Approximate values: calculated results with some random noise added.

Approximate DFT (r2SCAN) puts the lowest energy found at a separation of 3.99 Å relative to the nearest-neighbor pair (charge state +2) for the fluorine-tin pair (F_O–Sn_In) in monoclinic InGaZnO4 (indium gallium zinc oxide) (#10, atomically ordered alloy) at -0.33 eV.
The approximate DFT (r2SCAN) result for the lowest energy found at a separation of 4.37 Å relative to the nearest-neighbor pair (charge state +1) of B on Al's site next to S on N's site in wurtzite AlN (P63mc) is about 1.0 eV.
We consider the gallium-nitrogen pair (Ga_Zr–N_O) in monoclinic zirconium(IV) oxide (#14), for which the approximate DFT (r2SCAN) lowest energy found at a separation of 4.27 Å relative to the nearest-neighbor pair (charge state -2) is about 0.19 eV.
With the approximate DFT (r2SCAN) functional, the lowest energy found at a separation of 5.91 Å relative to the nearest-neighbor pair (charge state -2) for Cd on In's site next to Cd on In's site in zinc-blende InP (F-43m) works out to -0.26 eV.
